crystal & functional & remark & Young's modulus [GPa] \\
\hline
amorphous Hf49Ti33Zr18 oxide & ML-r²SCAN+rVV10 & a learned potential made the glass & 139 \\
B-N-Si glass (7 at.% N and 7 at.% Si, balance B, 2.272 g/cc) & ML-r²SCAN+rVV10 & a learned potential made the glass & 262 \\